Estimates, from a fitted model

compound | ML-estimated band gap [eV]
CoSi0.8Ge0.2O3 = 3.7
Na0.4Li1.6O = 6.2
NdSc0.95In0.05O3 = 5.5
BaIn2Ge4Ir4 = 0.23
As0.24P0.76 = 0.27
In4SnS7 = 2.0
CaBiBrO2 = 3.4
ScCu4O2 = 1.5